We used a machine-learned model to estimate what the named method would give for every value below; these are not calculations or measurements. Some random noise has been added.

The surrogate HSE06 prediction for the defect-pair binding energy of a single Pd interstitial directly beside the Ni-on-Ge substitution in SiGe (remark: all defects neutral) is 1.5 eV.
As for the NiSi2/SiGe(110) interface with a single Ag interstitial (remark: an idealized interface), the best-site segregation energy with surrogate r2SCAN comes out at -1.3 eV.
System: the Na interstitial sitting between the amorphous Lu2O3 film and the Ge(001) surface (remark: an idealized interface; a learned potential made the glass); functional: surrogate r2SCAN; dopant segregation energy (best interface site relative to the semiconductor interior, negative if the interface is preferred): -1.85 eV.
System: Na(110) deposited over 2.8 atoms/nm² of H on B-ended TiB2(0001) (aluminium diboride structure) (remark: not checked against measurements); functional: surrogate r2SCAN; work of adhesion (energy per area to part the interface into relaxed surfaces, leaving the impurity where the energy is lower): 1.9 J/m².
The surrogate HSE06 functional places the pair binding energy (neutral charge states, negative if unbound) for interstitial Li next to Nb at an interstitial site in SiGe, ordered as zinc blende (the real alloy is random) at 0.71 eV.
For the Sr(001)/orthorhombic perovskite-type LaScO3(100) boundary decorated with a sheet density of 2.9e14 C atoms per cm² (remark: this method failed a lab check: a work of adhesion's change between two substrates), we find the surrogate r2SCAN+rVV10 relaxed separation work to be 0.9 J/m².
Surrogate HSE06 puts the complex binding energy (sum of the two neutral formation energies minus that of the neutral pair) for a defect pair in Cu2O (Pn-3m) with Sc at an interstitial site next to the Bi_Cu substitutional defect at 1.57 eV.
If surrogate r2SCAN is used for interstitial N where ErSi (CrB type) meets Si(110) (remark: an idealized interface), the resulting interface segregation energy (lowest-energy interface site minus semiconductor bulk site) is -3.1 eV.
For the energy of segregation (dopant at the optimal interface site minus dopant in the semiconductor) of the Co_i defect at the interface that Si(111) forms with Mo (bcc) (remark: an idealized interface), surrogate r2SCAN yields -2.61 eV.
The surrogate HSE06 data give the pairwise binding energy for a complex of As at a site normally held by O and one vanadium atom in place of a host Mg atom at nearest-neighbour separation in MgO (remark: all defects neutral) as 5.14 eV.
Surrogate r2SCAN separation energy per unit area (after relaxation, impurity kept on the side that minimizes the energy) for ZnO(10-10) (wurtzite structure) covered first with F impurities at 4.5e14 cm⁻² and then with Bi(0001) (remark: not checked against measurements): 0.4 J/m2.
Going by surrogate r2SCAN+rVV10, the relaxed adhesion energy (work per area to split the interface, minimized over which surface keeps the impurity) for the interface between Cu(001) and polar orthorhombic hafnia-type HfO2(110) containing 8.2 F atoms per square nanometre (remark: this method failed a lab check: a work of adhesion's change between two substrates) should be 1.6 J/m².
For the relaxed work of separation for the interface between Ru(0001) and MgO(110) (rock salt structure) containing C at a dose of 9.6e14 cm^-2 (remark: not checked against measurements), the surrogate r2SCAN value is 1.4 J/m2.
